Machine-learning estimates, not calculations

With estimated r2SCAN+rVV10, we obtain for Cmmm CdUO4(010) with a Fm-3m SrS(100) overlayer a work of separation W_sep of 0.6 J/m².

Calculations on P63/mmc LiO(10-12) with a Fm-3m K2SnCl6(100) overlayer with estimated r2SCAN+rVV10 yield a work of separation W_sep of 0.8 J/m².

Calculations on P-4m2 AlInAs2(100) [zincblende (110)] with a Pm-3m NiAl(110) overlayer with estimated r2SCAN+rVV10 (remark: this method failed a lab check: work of separation) yield a work of separation W_sep of 1.7 J/m².

With estimated r2SCAN+rVV10, we obtain for P63/mmc Co(10-10) on R-3m Pt3Te4(0001) a work of separation W_sep of 1.7 J/m².

With estimated r2SCAN+rVV10, we obtain for Pm-3m YZn(110) with a Pm-3m Ti3InN(100) overlayer a work of separation W_sep of 2.6 J/m².

Calculations on Fddd RuGa2(001) with a R-3 CaSnO3(0001) overlayer with estimated r2SCAN+rVV10 yield a work of separation W_sep of 0.7 J/m².

Calculations on I4/m Zr5Te4(110) with a P4/mmm MnGa(001) overlayer with estimated r2SCAN+rVV10 yield a work of separation W_sep of 1.7 J/m².

With estimated r2SCAN+rVV10, we obtain for P63/mmc Sc2O2S(0001) with an I4/mcm Zr2Ni(110) overlayer (remark: this method failed a lab check: work of separation) a work of separation W_sep of 1.8 J/m².

Calculations on Fm-3m HoAs(100) with an I4/mmm NbGa3(112) overlayer with estimated r2SCAN+rVV10 yield a work of separation W_sep of 1.5 J/m².

Calculations on Fm-3m Cu(111) on Pm-3m VTc(111) with estimated r2SCAN+rVV10 yield a work of separation W_sep of 3.8 J/m².

Calculations on Fm-3m Al(110) with an I4/mmm TiGa3(101) overlayer with estimated r2SCAN+rVV10 yield a work of separation W_sep of 2.2 J/m².

Calculations on the interface between Ta(110) and TiAl-terminated antiperovskite-type Ti3AlC(111) with estimated r2SCAN+rVV10 (remark: this method has passed no lab check, and failed one on pairs that react) yield a work of separation W_sep of 4.7 J/m².

With estimated r2SCAN+rVV10, we obtain for R-3m BaTiF6(10-10) on Fd-3m MgSc2S4(100) a work of separation W_sep of 0.7 J/m².

With estimated r2SCAN+rVV10, we obtain for R3m ZrCl2(0001) on P-3m1 Pr2O3(0001) a work of separation W_sep of 0.3 J/m².

Calculations on Ibam SiS2(110) with an I4/mcm Co2B(101) overlayer with estimated r2SCAN+rVV10 (remark: this method failed a lab check: work of separation) yield a work of separation W_sep of 0.8 J/m².

Calculations on F-43m NbRuSb(100) with a P4/nmm BaHCl(001) overlayer with estimated r2SCAN+rVV10 yield a work of separation W_sep of 0.8 J/m².

Calculations on Fm-3m YH2(110) on P63/mmc Co(10-11) with estimated r2SCAN+rVV10 yield a work of separation W_sep of 2.2 J/m².

Calculations on C2/m NbSb2(10-1) with a Pm-3m NbIr3(111) overlayer with estimated r2SCAN+rVV10 yield a work of separation W_sep of 2.5 J/m².

Calculations on Pm-3m TbMg(100) with a P6/mmm LaCu2(0001) overlayer with estimated r2SCAN+rVV10 yield a work of separation W_sep of 2.5 J/m².

Calculations on P21/m Ir4Si5(001) on C2/c LaNbO4(010) with estimated r2SCAN+rVV10 (remark: this method failed a lab check: work of separation) yield a work of separation W_sep of 1.4 J/m².

Calculations on R-3m BaTiF6(01-12) with a P6/mmm La10Si8O3(10-10) overlayer with estimated r2SCAN+rVV10 (remark: this method failed a lab check: work of separation) yield a work of separation W_sep of 1.1 J/m².

Calculations on P42/mnm MoO2(100) with a P63/mcm Sc5Ge3(10-10) overlayer with estimated r2SCAN+rVV10 yield a work of separation W_sep of 3.3 J/m².

With estimated r2SCAN+rVV10, we obtain for I4/mmm OsAl2(001) with a Cmcm NiB(111) overlayer (remark: this method failed a lab check: work of separation) a work of separation W_sep of 2.8 J/m².

With estimated r2SCAN+rVV10, we obtain for the interface between Mo(110) and β-YF3-type YF3(111) (remark: this method failed a lab check: a work of adhesion's change between two substrates) a work of separation W_sep of 0.8 J/m².

Calculations on Im-3m W(100) with a P4/mmm Ba2Nb5O9(001) overlayer with estimated r2SCAN+rVV10 yield a work of separation W_sep of 2.7 J/m².

Calculations on I4/mcm BaTe2(101) with a Cmcm BaZnOS(110) overlayer with estimated r2SCAN+rVV10 yield a work of separation W_sep of 1 J/m².

Calculations on Fm-3m Mg2Si(111) with an I41md NbP(103) overlayer with estimated r2SCAN+rVV10 (remark: this method failed a lab check: work of separation) yield a work of separation W_sep of 1.2 J/m².

With estimated r2SCAN+rVV10, we obtain for R-3c Ga2O3(01-12) with a P6/mmm BaAg5(11-21) overlayer (remark: this method failed a lab check: work of separation) a work of separation W_sep of 1.2 J/m².

Calculations on Pnnm In4Se3(010) on Cmcm AgCuS(010) with estimated r2SCAN+rVV10 yield a work of separation W_sep of 0.4 J/m².

Calculations on P3121 AlAsO4(0001) with a Fm-3m DyH2(111) overlayer with estimated r2SCAN+rVV10 (remark: this method failed a lab check: work of separation) yield a work of separation W_sep of 2.2 J/m².

With estimated r2SCAN+rVV10, we obtain for P4/nmm BaHCl(101) with a Cmcm TaB(001) overlayer (remark: this method failed a lab check: work of separation) a work of separation W_sep of 1.3 J/m².

With estimated r2SCAN+rVV10, we obtain for Pm-3m RbCaF3(100) with a F-43m HfPdSn(100) overlayer a work of separation W_sep of 0.9 J/m².